Estimates from a network trained on simulations

crystal, method, specific interface energy γ_i [J/m2]
NbRh3 in contact with ZnO(000-1), ML-r²SCAN, 1.2
Ti3AlC2 in contact with c-BN(001), ML-r²SCAN, 0.3
VPt2 in contact with GaSb(100), ML-r²SCAN, 0.5
Nb3Pt in contact with AlAs(110), ML-r²SCAN, 1.0
Ca on AlGaN2(000-1), ML-r²SCAN, -0.1
"Lu5Si3 in contact with Si(100), with segregated W", ML-r²SCAN, 1.0
Ta in contact with 6H-SiC(0001), ML-r²SCAN, 0.9
BaSi in contact with AlP(001), ML-r²SCAN, 0.0
Nb3Au in contact with β-Ga2O3(001), ML-r²SCAN, -0.5
Pd2Ga in contact with ZnO(000-1), ML-r²SCAN, 1.4
Hf5Si3 in contact with GaSb(110), ML-r²SCAN, 0.8
Cr in contact with 4H-SiC(0001), ML-r²SCAN, 2.3
Mo2B in contact with Cd2SeTe(110), ML-r²SCAN, 1.7
Pd2Si in contact with CdS(10-10), ML-r²SCAN, 1.1
TiIr3 in contact with 6H-SiC(0001), ML-r²SCAN, 1.2
CaSi in contact with Ga2AsP(110), ML-r²SCAN, -0.4
ZrNi2Ga in contact with In2AsP(110), ML-r²SCAN, 0.2
Nb3Os on Ge(001), ML-r²SCAN, 0.8
HfSi in contact with In2AsP(110), ML-r²SCAN, 0.8
W in contact with CdTe(110), ML-r²SCAN, 2.1
Mg in contact with AlAs(110), ML-r²SCAN, 0.1
Zr3In in contact with 6H-SiC(0001), ML-r²SCAN, 0.5
"TaCr2 on Si(110), with segregated Bi", ML-r²SCAN, 1.0
CuS in contact with β-Ga2O3(001), ML-r²SCAN, 1.6